Surrogate-model predictions

Formula; Theory; Remark; Work of separation [J m-2]
hexagonal Mg(10-10) on top of hexagonal ZrNi3(10-10); surrogate r²SCAN+rVV10; -; 3
Cmce CoGe2(201) on I41/amd Sn(100); surrogate r²SCAN+rVV10; -; 1.4
bcc K(100) on top of trigonal SrMg2As2(0001); surrogate r²SCAN+rVV10; this method failed a lab check: work of separation; 0.4
W(110) coating on Na2O(110); surrogate r²SCAN+rVV10; this method failed a lab check: a work of adhesion's change between two substrates; 1.6
P63/m Nb3S4(11-20) on Fm-3m SrTe(100); surrogate r²SCAN+rVV10; this method failed a lab check: work of separation; 0.4
C15 HfMo2(111) on top of half-Heusler HoAuSn(110); surrogate r²SCAN+rVV10; this method failed a lab check: work of separation; 3.4
hexagonal Ti(10-10) on top of chalcopyrite AgAlTe2(110); surrogate r²SCAN+rVV10; this method failed a lab check: work of separation; 2.3
CsCl-type LiTl(110) on top of cubic InAs(110); surrogate r²SCAN+rVV10; this method failed a lab check: work of separation; 1
cubic K2O(111) on top of tetragonal SmSF(001); surrogate r²SCAN+rVV10; -; 0.4
I4/mmm Gd2BiO2(103) on P212121 BaGeO3(001); surrogate r²SCAN+rVV10; this method failed a lab check: work of separation; 1.2
fcc Rh(100) on top of tetragonal AgLaOS(001); surrogate r²SCAN+rVV10; this method failed a lab check: work of separation; 2
marcasite-type CuSe2(101) on top of perovskite CaSnO3(010); surrogate r²SCAN+rVV10; this method failed a lab check: work of separation; 0.6
rhombohedral Bi3Se4(0001) on top of hexagonal VP(10-10); surrogate r²SCAN+rVV10; -; 1.4
Fd-3m LiZn(110) on R-3m RbHoSe2(10-14); surrogate r²SCAN+rVV10; this method failed a lab check: work of separation; 0.8
Fm-3m ScAs(100) on Fd-3m C(100); surrogate r²SCAN+rVV10; this method failed a lab check: work of separation; 2.9
bcc Nb(110) on top of cubic GaAs(111)A; surrogate r²SCAN+rVV10; this method failed a lab check: work of separation; 2.5